Surrogate-model predictions

When a Zr-on-Mg antisite in monoclinic ZrMg2O4 (space group C2/m) (in the growth that favours it most) is calculated with ML-r²SCAN with HSE06 band edges (remark: further charges may be stable), the midgap formation energy is -2.21 eV.